Approximate values from a learned model for known or invented materials (not first-principles results):

Calculations on Li2HfF6 (space group P-62m) with ML-r²SCAN yield a hole mass of 6.6 m_e.
Calculations on IrAsTe (space group #109) with ML-r²SCAN yield an estimated band gap of 0.60 eV.
Calculations on amorphous Sb79La21 oxide with ML-r2SCAN+rVV10 (remark: a learned potential made the glass) yield a density of 5.86 g/cm³.
With an ML model of a dielectric-dependent hybrid+SOC, we obtain for La0.5Y0.5ScO3/KNb0.5Sb0.5O3 on KTaO3(001) (remark: this method failed a lab check) an electron barrier from the first layer into the second of -2.10 eV.
With ML-r2SCAN+rVV10, we obtain for a-Sb$_{26}$Se$_{54}$Te$_{20}$ (remark: a learned potential made the glass) a formation energy of -0.07 eV/atom.
Calculations on the indium vacancy (V$_{In}$) in LiIn$_{4}$AlS$_{8}$ (space group #216) with ML-r2SCAN+rVV10 with HSE06 band edges (remark: further charges may be stable) yield a transition level above valence band (0/-1) of 1.13 eV.
Calculations on Fr$_{4}$As$_{2}$O$_{3}$(SO$_{4}$)$_{4}$ (space group #2) with ML-r²SCAN yield an estimated band gap of 4.60 eV.
With ML-r2SCAN+U, we obtain for Ba$_{2}$Co(BiO$_{3}$)$_{2}$ (space group #12) a hole mass of 3.9 m_e.
With ML-r²SCAN, we obtain for BaCa$_{3}$Cu (space group #14) a plasma frequency of 1.78 eV.
Calculations on the oxygen vacancy (V$_{O}$) in Ba$_{5}$Ac$_{12}$Tb$_{8}$Ag$_{10}$O$_{40}$ (space group #45) with ML-DD-RSH-CAM (remark: further charges may be stable; 4f levels left out) yield a transition level above valence band (+1/0) of 2.87 eV.
Calculations on silver(001) bonded to calcium molybdate (112) with ML-r2SCAN+rVV10 with HSE06 band edges yield an electron barrier of 0.63 eV.
With ML-r²SCAN, we obtain for amorphous Si81B12Al7 oxynitride with 65% N (remark: a learned potential made the glass) a static dielectric constant of 6.90.
With ML-r²SCAN, we obtain for the Co$_{3}$Ni$_{2}$BeSn$_{3}$ (11$\bar{2}$0) surface (space group #193) a work function of 4.55 eV.
Calculations on the In$_{4}$SnO$_{8}$ (71$\bar{1}$) surface (space group #12) (from the bulk band edges) with ML-HSE06 yield an ionization potential of 7.98 eV.
Calculations on SrZnCuO$_{3}$ (space group #12) (T/K = 300) with ML-r²SCAN yield an isotopically pure lattice thermal conductivity of 5.5 W/(m K).
Calculations on the BaCu$_{2}$S$_{2}$ (100) surface (space group #141) (from the bulk band edges) with ML-r2SCAN+rVV10 yield an ionization potential of 4.28 eV.
With ML-r²SCAN, we obtain for the CaCu$_{9}$Si$_{2}$ (001) surface (space group #141) a work function of 3.79 eV.
With ML-r²SCAN, we obtain for Ca$_{4}$Ta$_{4}$AlIr$_{3}$O$_{24}$ (space group #149) a mean electron mass of 9.1 electron masses.
Calculations on amorphous Sn64Ge22Zn14 oxide with ML-r2SCAN+rVV10 (remark: a learned potential made the glass) yield a Young's modulus of 111 GPa.
With ML-r2SCAN+rVV10, we obtain for monolayer PtSe2 on Rh(111) a unrelaxed work of separation of 1.84 J/m².
Calculations on SbTeAsSeCl$_{2}$ (space group #59) with ML-r2SCAN+rVV10 yield a shear modulus of 11.1 GPa.
With ML-r²SCAN, we obtain for Zr6Bi2ON (space group I4/mmm) an energy of formation of -1.09 eV per atom.
Calculations on Zn$_{24}$Al$_{23}$AsO$_{24}$N$_{24}$ (space group #8) with ML-HSE06 yield an estimated band gap of 2.67 eV.
Calculations on Na2AlBO4 (space group I-4) with ML-r2SCAN+U (remark: without LO-TO splitting) yield a top optical phonon of 995 cm⁻¹.